Estimated by a model fitted to DFT

When a film of tetragonal HfH₂(101) on rhombohedral PdCoO₂(01-12) is calculated with ML-predicted r²SCAN+rVV10, the work of separation is 2.87 J m-2.
When a film of orthorhombic BaBr₂(001) on rhombohedral Ga₂O₃(0001) is calculated with ML-predicted r²SCAN+rVV10, the work of separation is 1.01 J m-2.